Surrogate-model predictions

We ran ML-predicted hybrid DFT (HSE06) on a defect pair of W on the Zn site and the Se vacancy (WZn–VSe) in zinc-blende ZnSe [F-43m, cubic] and found that its Eb for W_{Zn}^• + V_{Se}^× -> (W_{Zn}–V_{Se})^• (positive means attraction) is 0.92 eV. When a defect pair of As on the O site and Si on the In site (AsO–SiIn) in bixbyite In2O3 is calculated with ML-estimated hybrid DFT (HSE06), the Eb for As_{O}^• + Si_{In}^• -> (As_{O}–Si_{In})^•• (positive means attraction) is 1.13 eV. When a defect pair of F on the O site and Ge on the Mg site (FO–GeMg) in rock-salt MgO is calculated with ML-predicted hybrid DFT (HSE06), the Eb for neutral defects (positive means attraction) is 1.47 eV. When a defect pair of Al on the C site and Al on the Si site (AlC–AlSi) in 4H-SiC is calculated with ML-hybrid DFT (HSE06), the Eb for Al_{C}^• + Al_{Si}′ -> (Al_{C}–Al_{Si})^× (positive means attraction) is 1.03 eV. We ran ML-predicted hybrid DFT (HSE06) on a defect pair of Ti on the Hf site and a Cr interstitial (Ti_{Hf}–Cr_{i}) in HfO2 [Pca21, orthorhombic] and found that its Eb for Ti_{Hf}′ + Cr_{i}′ -> (Ti_{Hf}–Cr_{i})′′ (positive means attraction) is 0.56 eV. When a defect pair of O on the Te site and P on the Zn site (OTe–PZn) in ZnTe [F-43m, cubic] is calculated with surrogate hybrid DFT (HSE06), the Eb for O_{Te}^× + P_{Zn}^• -> (O_{Te}–P_{Zn})^• (positive means attraction) is 0.57 eV. We ran ML-estimated hybrid DFT (HSE06) on C on Al's site next to Sn on Al's site in alpha-Al2O3 [R-3c] and found that its Eb for C_{Al}′′′ + Sn_{Al}′ + e⁻ -> (C_{Al}–Sn_{Al})′′′′′ (positive means attraction) is 1.89 eV. We ran ML-estimated hybrid DFT (HSE06) on a defect pair of F on the N site and Sc on the B site (FN–ScB) in BN [F-43m, cubic] and found that its Eb for F_{N}′′ + Sc_{B}^× -> (F_{N}–Sc_{B})′′ (positive means attraction) is 2.82 eV.